A fitted model's guesses for materials that may not exist

P-3m1 ZrSe2(0001) on Fd-3m Si(100), fit 4
functional: ML-r2SCAN+rVV10 with HSE06 band edges
valence offset (film less substrate): 0.04 eV